ML estimates for real and hypothetical materials.

Calculations on a neutral iron vacancy (VFe) in tetragonal potassium ferrite [P41212, No. 92] (Fe-rich) with ML-r2SCAN+U yield a defect formation enthalpy ΔHf of 7.4 eV.